Estimates for ideal, clean interfaces

When P21/c Pd7Se2(001) on Fd-3m LaRu2(110) is calculated with estimated r2SCAN+rVV10, the work of separation is 3.37 J/m². We ran estimated r2SCAN+rVV10 on IrGe4(10-11) (P3_121) deposited on PbTe(100) (Fm-3m) (remark: this method failed a lab check: work of separation) and found that its work of separation is 0.86 J/m². We ran estimated r2SCAN+rVV10 on P-4m2 AlInAs2(112) [zincblende (110)] on Pnma SrZrO3(001) and found that its work of separation is 1.51 J/m². When Pnma ZrGe(010) on P63mc CdSe(10-10) is calculated with estimated r2SCAN+rVV10 (remark: this method failed a lab check: work of separation), the work of separation is 1.12 J/m². We ran estimated r2SCAN+rVV10 on R-3m AgScO2(01-12) on F-43m CuCl(110) and found that its work of separation is 0.62 J/m². When Os(0001) (P6_3/mmc) deposited on Sc5Si3(0001) (P6_3/mcm) is calculated with estimated r2SCAN+rVV10, the work of separation is 3.79 J/m². We ran estimated r2SCAN+rVV10 on La(001) on HfO2(001) (tetragonal zirconia type) (remark: this method failed a lab check: a work of adhesion's change between two substrates) and found that its work of separation is 1.64 J/m². When LaSe(100) (Fm-3m) deposited on Ra(110) (Im-3m) is calculated with estimated r2SCAN+rVV10, the work of separation is 0.73 J/m². When NbGa3(101) (I4/mmm) deposited on BaO(100) (Fm-3m) is calculated with estimated r2SCAN+rVV10 (remark: this method failed a lab check: work of separation), the work of separation is 0.97 J/m². We ran estimated r2SCAN+rVV10 on CoPt(001) (P4/mmm) deposited on HfZrO4(001) (P-1) [baddeleyite (001)] (remark: this method failed a lab check: work of separation) and found that its work of separation is 2.07 J/m². We ran estimated r2SCAN+rVV10 on HfO2(101) (P4_2/nmc) deposited on CaMg2N2(0001) (P-3m1) and found that its work of separation is 1.77 J/m². We ran estimated r2SCAN+rVV10 on Fd-3m HfW2(100) on I4/mmm MoSi2(110) and found that its work of separation is 4.47 J/m². We ran estimated r2SCAN+rVV10 on Ti2C(100) (Fd-3m) deposited on Al(100) (Fm-3m) and found that its work of separation is 2.85 J/m². We ran estimated r2SCAN+rVV10 on Bi3Se4(0001) (R-3m) deposited on NiMnSb(111) (F-43m) and found that its work of separation is 1.98 J/m². We ran estimated r2SCAN+rVV10 on Nb3Sn(111) (Pm-3n) deposited on Li2CeP2(0001) (P-3m1) (remark: this method failed a lab check: work of separation) and found that its work of separation is 2.25 J/m². We ran estimated r2SCAN+rVV10 on P6/mmm MgB2(10-10) on I4/mcm TlInTe2(110) (remark: this method failed a lab check: work of separation) and found that its work of separation is 1.5 J/m². We ran estimated r2SCAN+rVV10 on Y2GeO5(10-1) (C2/c) deposited on HgCdO2(100) (C2/m) and found that its work of separation is 0.9 J/m². We ran estimated r2SCAN+rVV10 on LaBi(100) (Fm-3m) deposited on Nb3Se4(10-10) (P6_3/m) and found that its work of separation is 1.12 J/m². We ran estimated r2SCAN+rVV10 on I4/mmm TiAl3(101) on Pnma Ca2Ge(001) (remark: this method failed a lab check: work of separation) and found that its work of separation is 1.61 J/m². We ran estimated r2SCAN+rVV10 on Pm-3n W(100) on P4/nmm BiOCl(001) (remark: this method failed a lab check: work of separation) and found that its work of separation is 0.78 J/m². We ran estimated r2SCAN+rVV10 on Ti3SiC2(0001) (P6_3/mmc) deposited on YbPd(111) (Pm-3m) and found that its work of separation is 3.96 J/m². When Fm-3m Co(100) on I4/mcm W5Si3(100) is calculated with estimated r2SCAN+rVV10, the work of separation is 3.18 J/m². We ran estimated r2SCAN+rVV10 on Mg(0001) (P6_3/mmc) deposited on ZnAl2O4(111) (Fd-3m) (remark: this method failed a lab check: work of separation) and found that its work of separation is 2.28 J/m². When ScNi2(100) (Fd-3m) deposited on Cs2P3(001) (Fmmm) is calculated with estimated r2SCAN+rVV10 (remark: this method failed a lab check: work of separation), the work of separation is 0.59 J/m². When WB(001) (I4_1/amd) deposited on ScN(100) (Fm-3m) is calculated with estimated r2SCAN+rVV10 (remark: this method failed a lab check: work of separation), the work of separation is 3.26 J/m². We ran estimated r2SCAN+rVV10 on P-3m1 Sm2O2S(0001) on R-3 CrI3(0001) and found that its work of separation is 0.32 J/m². When RuO2(100) (P4_2/mnm) deposited on VH2(111) (Fm-3m) is calculated with estimated r2SCAN+rVV10, the work of separation is 3.02 J/m². We ran estimated r2SCAN+rVV10 on Al(100) (Fm-3m) deposited on Sr3As4(110) (Fdd2) (remark: this method failed a lab check: work of separation) and found that its work of separation is 0.99 J/m². When WSi2(001) (I4/mmm) deposited on MnTe(10-12) (P6_3/mmc) is calculated with estimated r2SCAN+rVV10 (remark: this method failed a lab check: work of separation), the work of separation is 1.27 J/m². We ran estimated r2SCAN+rVV10 on YSi2(11-20) (P6/mmm) deposited on RbTmO2(10-14) (R-3m) (remark: this method failed a lab check: work of separation) and found that its work of separation is 1.04 J/m². When Ag(001) on rutile-type ZnF2(100) is calculated with estimated r2SCAN+rVV10 (remark: this method has passed no lab check, and failed one on pairs that react), the work of separation is 0.48 J/m². When P63/mmc Co(0001) on P63/mmc Mg(0001) is calculated with estimated r2SCAN+rVV10, the work of separation is 2.64 J/m².